Rough figures, taken from calculations and perturbed at random

Crystal  Space group  System  Method  Remark  Result
wurtzite GaN  P63mc  Cd_Ga substitution beside substitutional Be on the Ga sublattice  approximate HSE06  the host may rearrange around Be_Ga–Cd_Ga(+1)  association energy for Be_Ga(0) + Cd_Ga(+1) → Be_Ga–Cd_Ga(+1) 1.28 eV
monoclinic HfO2  P21/c  Mg_Hf substitution paired with substitutional Y on the Hf sublattice  approximate HSE06  the host may rearrange around Mg_Hf(+1)  binding energy (attraction positive) for Mg_Hf(+1) + Y_Hf(-1) → Mg_Hf–Y_Hf(0) 0.7 eV
wurtzite AlN  P63mc  nearest-neighbour pair of Zr occupying one Al site and S on the N sublattice  approximate HSE06  -  neutral-state association energy 1.36 eV
β-Si3N4  -  one Hf atom in place of a host Si atom paired with the Al-on-Si substitution at nearest-neighbour distance  approximate HSE06  -  complex binding energy, Al_Si(-1) + Hf_Si(0) → Al_Si–Hf_Si(-1) 0.17 eV
sapphire (Al2O3)  -  C_Al-Y_Al complex  approximate HSE06  the host may rearrange around C_Al–Y_Al(+3)  binding energy (positive if they attract) (Fermi level at the valence band's top) 0.28 eV
zinc-blende ZnTe  -  complex of a Te vacancy and a V_Te vacancy  approximate HSE06  v_Te–v_Te can rearrange into a lower defect; v_Te can rearrange into a lower defect  energy lowering upon pairing, v_Te(+2) + v_Te(+2) → v_Te–v_Te(+4) -0.69 eV
silicon  -  Au in place of one Si atom next to Ga substituting for Si  approximate HSE06  -  binding energy of the neutral pair 1.2 eV
crystalline InGaZnO4, with Ga and Zn ordered in rows  -  Hf_In substitution next to a zinc vacancy  approximate HSE06  -  binding energy evaluated at the conduction band's bottom 0.65 eV
baddeleyite (ZrO2)  -  nearest-neighbour configuration of a single F interstitial and Hf on the Zr sublattice  approximate HSE06  Hf_Zr–F_i can rearrange into a lower defect; F_i can rearrange into a lower defect  binding energy evaluated at mid-gap 0.06 eV
Hf0.5Zr0.5O2 in hafnia's polar orthorhombic form, with Hf and Zr in alternate (001) planes  -  one H atom in an interstitial position with Y at a site normally held by Zr as its nearest neighbour  approximate HSE06  -  complex binding energy for total charge 0 -0.01 eV
hexagonal La2O3  P-3m1  Hf substituting for La immediately neighbouring a single O vacancy  approximate HSE06  -  binding energy associated with Hf_La(+1) + v_O(0) → Hf_La–v_O(+1) 0.24 eV
zinc-blende GaAs  -  interstitial Li atom with In on the Ga sublattice as its nearest neighbour  approximate HSE06  -  binding energy (positive if they attract) (Fermi level at the conduction band's bottom) -0.15 eV
rutile SnO2  P42/mnm  nearest-neighbor pair of the Sn vacancy and a V_O vacancy  approximate HSE06  the host may rearrange around v_O–v_Sn(+1); v_O–v_Sn can rearrange into a lower defect; the host may rearrange around v_Sn(-1); v_Sn can rearrange into a lower defect  binding energy of the pair in charge state +1 2.94 eV
beta-Ga2O3  -  Mg on the Ga sublattice and a vacancy on the O sublattice on neighbouring sites  approximate HSE06  -  binding energy (positive if they attract) (between neutral defects) 2.2 eV
alpha-SnO  P4/nmm  K on Sn's site next to Y on Sn's site  approximate HSE06  -  equilibrium binding energy at the conduction band's bottom -0.28 eV
bulk 2H-MoS2  -  Ti atom occupying a Mo site beside F substituting for S  approximate HSE06  -  binding energy with the Fermi level at the valence band's top 1.15 eV
3C-SiC  F-43m  N replacing a C atom next to a P_Si substitution  approximate HSE06  -  pair binding energy at total charge 0 -0.51 eV
wurtzite ZnO  -  substitutional fluorine on the oxygen sublattice paired with sulfur replacing an oxygen atom  approximate HSE06  -  pair binding energy for a Fermi level at the conduction band's bottom 0.37 eV
ZrSiO4  I41/amd  single H interstitial in the first coordination shell of the La_Zr substitutional defect  approximate HSE06  -  binding energy (positive if they attract) (La_Zr(+1) + H_i(+1) → La_Zr–H_i(+2)) 0.19 eV
bixbyite In2O3  -  interstitial O atom paired with the H interstitial at nearest-neighbour distance  approximate HSE06  -  binding energy for H_i(+1) + O_i(0) → H_i–O_i(+1) 0.07 eV
α-quartz SiO2  -  nearest-neighbour pair of the N-on-O substitution and Hf on the Si sublattice  approximate HSE06  -  E_B (neutral) -0.16 eV
rhombohedral LaAlO3  -  complex of strontium at a lanthanum site and strontium substituting for lanthanum  approximate HSE06  -  binding energy (positive if they attract) (between neutral defects) -0.07 eV
hafnon, HfSiO4  -  Y replacing a Hf atom next to the O vacancy  approximate HSE06  -  binding energy at E_F = mid-gap 0.38 eV
rock-salt MgO  -  interstitial H atom next to the V_Mg defect  approximate HSE06  -  energy lowering upon pairing, v_Mg(0) + H_i(+1) → v_Mg–H_i(+1) 2.04 eV